Estimates from a network trained on simulations for known or invented materials (not first-principles results)

When MnCO3 in #15 is calculated with ML-r2SCAN+U, the Debye temperature from the first moment of the phonon density of states is 1050 K.